Calculated results with some random noise added

## h-BN, defect pair of a beryllium atom occupying a boron lattice site and a carbon atom occupying a boron lattice site (BeB–CB)
approximate HSE06 hybrid DFT results
complex binding energy (positive if bound) for (Be_B-C_B)^- from Be_B^- + C_B^0: 0.16 eV

## baddeleyite (ZrO2), defect pair of a gallium atom occupying a zirconium lattice site and a titanium atom occupying a zirconium lattice site (GaZr–TiZr)
approximate HSE06 hybrid DFT results
remark: the host may rearrange around Ga_Zr–Ti_Zr(+1); the host may rearrange around Ga_Zr–Ti_Zr(+2)
ε(2+/+) − E_v: 0.45 eV

## fcc Ag, N_i diffusion
approximate r2SCAN meta-GGA results
E_mig for 3D diffusion: 1.14 eV

## 4H-SiC (P63mc, no. 186), defect pair of a nitrogen atom occupying a carbon lattice site and an interstitial oxygen atom (N_C–O_i)
approximate HSE06 hybrid DFT results
complex binding energy (positive if bound) for E_F at midgap: 0.71 eV

## cubic ZnTe, defect pair of a phosphorus atom occupying a tellurium lattice site and a zinc vacancy (PTe–VZn)
approximate HSE06 hybrid DFT results
remark: P_Te–v_Zn can rearrange into a lower defect
complex binding energy (positive if bound) for (P_Te-V_Zn)^3- from P_Te^- + V_Zn^2-: -1.77 eV

## corundum (Al2O3), defect pair of a carbon atom occupying an oxygen lattice site and an oxygen vacancy (CO–VO)
approximate HSE06 hybrid DFT results
remark: the host may rearrange around C_O–v_O(+8); C_O–v_O(+8) may not be converged; C_O–v_O(+6) can rearrange into a lower defect; the host may rearrange around C_O–v_O(+6); C_O–v_O(+6) may not be converged
ε(8+/6+) − E_v: 0.23 eV

## bulk 2H-WS2, vacancy-mediated selenium diffusion on the sulfur sublattice, net charge 0
approximate r2SCAN meta-GGA results
remark: At the highest saddle the closed shell isn't the lowest electronic state; If the spin changes on the way, to 2 unpaired electrons, the barrier in r2SCAN could be as low as 3.18 eV; If the spin changes on the way, to 2 unpaired electrons, the barrier in HSE06 could be as low as 3.23 eV
2D migration barrier in the (0 0 1) plane: 3.23 eV

## zinc-blende BAs, Si_i diffusion, net charge 0
approximate r2SCAN meta-GGA results
E_mig for 3D diffusion: 1.92 eV

## diamond cubic Si, defect pair of a substitutional tin atom and an interstitial chlorine atom (Sn_Si–Cl_i)
approximate HSE06 hybrid DFT results
complex binding energy (positive if bound) for E_F at the CBM: -0.34 eV

## zinc-blende SiGe, defect pair of a silicon vacancy and a silicon vacancy (VSi–VSi), compositionally ordered alloy
approximate HSE06 hybrid DFT results
remark: v_Si–v_Si(-2) can rearrange into a lower defect; v_Si–v_Si can rearrange into a lower defect
complex binding energy (positive if bound) for (V_Si-V_Si)^2- from V_Si^- + V_Si^-: 0.26 eV

## monoclinic HfO2, defect pair of a lanthanum atom occupying a hafnium lattice site and a nitrogen atom occupying an oxygen lattice site (LaHf–NO)
approximate HSE06 hybrid DFT results
remark: La_Hf–N_O(+5) may not be converged; La_Hf–N_O(+4) may not be converged; the host may rearrange around La_Hf–N_O(+4)
ε(5+/4+) − E_v: -0.04 eV

## zinc-blende InP, defect pair of a beryllium atom occupying an indium lattice site and a tin atom occupying an indium lattice site (BeIn–SnIn)
approximate HSE06 hybrid DFT results
complex binding energy (positive if bound) for neutral pair from neutral constituents: 1.76 eV